Surrogate-model predictions for materials that may not exist (not calculations).

Tb6GaCu4Pt5 (I4/mmm) / ML-DFT (r2SCAN) / incompressibility 108 GPa